Machine-learning estimates, not calculations

| Crystal | Space group | Case | Theory | Remark | Ε(+1/0) measured down from the conduction band edge [eV] |
|---|---|---|---|---|---|
| beta-Ga2O3 | C2/m | one Zn atom in place of a host Ga atom as a nearest neighbour of a single Fe interstitial | ML-HSE06 | shallow levels aren't counted | 1.56 |